Machine-learning estimates, not calculations

formula & space group & case & functional & remark & result \\
\hline
anatase titanium dioxide & I41/amd, no. 141 & Se(i) migration, q = +2 & ML-HSE & - & migration barrier 1.21 eV \\
gallium nitride (GaN) & - & interstitial O atom next to a Ga-site vacancy (O(i)–V(Ga)) & ML-estimated HSE & shallow levels aren't counted & ε(+/2+) − Ev 0.21 eV \\
corundum (alumina) & - & O-site vacancy next to Sr incorporated on the Al sublattice (V(O)–Sr(Al)) & ML-HSE & shallow levels aren't counted & ε(+/2+) − Ev 0.54 eV \\
beta-Si3N4 & P63/m & Sn on Si's site next to interstitial C & estimated HSE & - & binding energy (Sn(Si)^× + C(i)^•• ⇌ (Sn(Si)-C(i))^••, > 0 is attractive) 0.37 eV \\
LiTaO3 & R3c & vanadium migration by the interstitial mechanism, rhombohedral, charge +5 & ML-predicted HSE & - & migration barrier 3.18 eV \\
cubic diamond (carbon) & - & interstitial F atom next to substitutional Li (F(i)–Li(C)) & surrogate HSE & shallow levels aren't counted & ε(-/0) − Ev 1.81 eV \\
zinc-blende GaSb & F-43m & In on Ga's site next to W on Ga's site & surrogate HSE & shallow levels aren't counted & ε(0/+) − Ev 0.52 eV \\
bixbyite In2O3 & Ia-3 & As on O's site next to Si on In's site & surrogate HSE & shallow levels aren't counted & Ec − ε(0/2+) 0.76 eV \\
o-hafnium oxide & Pca21, no. 29 & F incorporated on the O sublattice next to C incorporated on the Hf sublattice (F(O)–C(Hf)) & estimated HSE & - & binding energy (C(Hf)′′ + F(O)^• ⇌ (C(Hf)-F(O))′, > 0 is attractive) 1.12 eV \\
4H-SiC & P63mc & Mg on Si's site next to S on Si's site & ML-predicted HSE & shallow levels aren't counted & Ec − ε(2-/-) 0.08 eV \\
zinc-blende InP & F-43m & S on P's site next to interstitial vanadium (V, which isn't a vacancy) & ML-estimated HSE & - & binding energy (neutral pair from neutral constituents, > 0 is attractive) 0.29 eV \\
hexagonal lanthanum oxide & P-3m1, no. 164 & interstitial Be atom next to Cl incorporated on the O sublattice (Be(i)–Cl(O)) & estimated HSE & - & binding energy (Cl(O)^× + Be(i)^× ⇌ (Cl(O)-Be(i))^×, > 0 is attractive) 0.27 eV \\
boron nitride (BN) & F-43m, no. 216 & Sc incorporated on the B sublattice next to C incorporated on the N sublattice (Sc(B)–C(N)) & ML-predicted HSE & shallow levels aren't counted & ε(-/0) − Ev 1.61 eV \\
HZO (HfZrO4) & Pc, no. 7 & Zr-site vacancy next to As incorporated on the O sublattice (V(Zr)–As(O)), ordered alloy phase & estimated HSE & shallow levels aren't counted & ε(+/3+) − Ev 2.23 eV \\
InGaZnO4 & P2/m & Ge on Ga's site next to Mg on Ga's site, an ordered alloy & ML-predicted HSE & - & binding energy (Ge(Ga)^• + Mg(Ga)′ ⇌ (Ge(Ga)-Mg(Ga))^×, > 0 is attractive) 0.44 eV \\
gallium arsenide (GaAs) & - & interstitial F atom next to an As-site vacancy (F(i)–V(As)) & ML-HSE & - & binding energy (V(As)′ + F(i)′ ⇌ (V(As)-F(i))′′, > 0 is attractive) 0.83 eV \\
cadmium telluride (CdTe) & - & Zn incorporated on the Cd sublattice next to Sn incorporated on the Cd sublattice (Zn(Cd)–Sn(Cd)) & ML-estimated HSE & - & binding energy (Sn(Cd)^•• + Zn(Cd)^× ⇌ (Sn(Cd)-Zn(Cd))^••, > 0 is attractive) 0.09 eV \\
germanium (Ge) & - & substitutional Te next to substitutional As (Te(Ge)–As(Ge)) & estimated HSE & - & binding energy (As(Ge)^• + Te(Ge)^•• + e⁻ ⇌ (As(Ge)-Te(Ge))^••, > 0 is attractive) -0.25 eV \\
α-quartz silica & P3221, no. 154 & Hf(i) migration, q = 0 & ML-predicted r²SCAN & - & migration barrier 1.42 eV \\
tetragonal strontium titanate & I4/mcm, no. 140 & F(i) migration, q = -1 & ML-r²SCAN & - & migration barrier 1.01 eV \\
MgO & Fm-3m & As on O's site next to C on O's site & surrogate HSE & - & binding energy (EF = Ev + Eg/2, > 0 is attractive) 2.04 eV \\
aluminum nitride (AlN) & - & interstitial Na atom next to Ga incorporated on the Al sublattice (Na(i)–Ga(Al)) & surrogate HSE & - & binding energy (Ga(Al)^× + Na(i)^• ⇌ (Ga(Al)-Na(i))^•, > 0 is attractive) 0.09 eV \\
zinc selenide (ZnSe) & - & Se-site vacancy next to Al incorporated on the Zn sublattice (V(Se)–Al(Zn)) & ML-HSE & - & binding energy (Al(Zn)^• + V(Se)^× ⇌ (Al(Zn)-V(Se))^•, > 0 is attractive) 0.03 eV \\
zinc oxide (ZnO) & - & interstitial N atom next to an interstitial Co atom (N(i)–Co(i)) & ML-HSE & - & binding energy (Co(i)^• + N(i)′ ⇌ (Co(i)-N(i))^×, > 0 is attractive) 1.15 eV \\
cubic yttrium oxide & Ia-3, no. 206 & interstitial Fe atom next to Sc incorporated on the Y sublattice (Fe(i)–Sc(Y)) & ML-estimated HSE & - & binding energy (neutral pair from neutral constituents, > 0 is attractive) 0.26 eV \\
silicon (Si) & - & interstitial Si next to an interstitial Be atom (Si(i)–Be(i)) & estimated HSE & - & binding energy (Be(i)^× + Si(i)^× ⇌ (Be(i)-Si(i))^×, > 0 is attractive) 2.11 eV \\
tetragonal zirconia & P42/nmc, no. 137 & O-vacancy-assisted migration of O-site Se, q = +2 & estimated HSE & - & migration barrier 2.58 eV \\
Si2N2O & Cmc21 & W on Si's site next to interstitial vanadium (V, which isn't a vacancy) & ML-estimated HSE & - & binding energy (W(Si)′ + vanadium(i)′ ⇌ (W(Si)-vanadium(i))′′, > 0 is attractive) 1.1 eV \\
monoclinic gallium oxide & - & Y incorporated on the Ga sublattice next to Fe incorporated on the Ga sublattice (Y(Ga)–Fe(Ga)) & estimated HSE & - & binding energy (Fe(Ga)^× + Y(Ga)^× ⇌ (Fe(Ga)-Y(Ga))^×, > 0 is attractive) 0.06 eV \\